# Output of a DFT surrogate for materials that may not exist (not first-principles results)

ML-r2SCAN+rVV10 predicts that monolayer GeS on Ti2CCl2 has a unrelaxed work of separation of 0.25 J/m².

ML-r2SCAN+rVV10 predicts that the Ta₂Se/ML BiOBr junction has a unrelaxed work of separation of 0.27 J/m².

ML-r2SCAN+rVV10 predicts that the ZrSiTe/ML BiOI junction has a unrelaxed work of separation of 0.22 J/m².

ML-r2SCAN+rVV10 predicts that the Pb (110)/ML GaTe junction has a unrelaxed work of separation of 0.32 J/m².

ML-r2SCAN+rVV10 predicts that the Rh (111)/ML PtSe₂ junction has a unrelaxed work of separation of 1.84 J/m².

ML-r2SCAN+rVV10 gives the Cu (111)/ML MoS₂ junction a unrelaxed work of separation of 1.00 J/m².

ML-r2SCAN+rVV10 predicts that the As (011̄2)/ML SnS junction has a unrelaxed work of separation of 0.41 J/m².

ML-r2SCAN+rVV10 gives the PtTe/ML GeS junction a unrelaxed work of separation of 0.35 J/m².

ML-r2SCAN+rVV10 predicts that monolayer ZrSe2 on Rh(111) has a unrelaxed work of separation of 1.57 J/m².

ML-r2SCAN+rVV10 gives the Ti (0001)/ML PtS₂ junction a unrelaxed work of separation of 5.71 J/m².

ML-r2SCAN+rVV10 predicts that the RhTe₂/ML HfS₂ junction has a unrelaxed work of separation of 0.26 J/m².

ML-r2SCAN+rVV10 predicts that the Pt₃Sn (111)/ML PtTe₂ junction has a unrelaxed work of separation of 1.41 J/m².